At the ML-r²SCAN level, K5Rb5Y3Au3O2 in R-3 shows a Debye temperature of 117 K. At the ML-r²SCAN level, Al2Ir3Sr in P6/mmm shows a resistivity times mean free path along best axis of 5.99 ×10⁻¹⁶ Ω m². At the ML-r²SCAN level, Au7IrGa8Sr8 in P-62m shows a states at the Fermi level of 0.543 per eV per atom. According to ML-r²SCAN, SnRbIO6 in P6322 has an estimated least direct gap with spin-orbit coupling of 3.13 eV.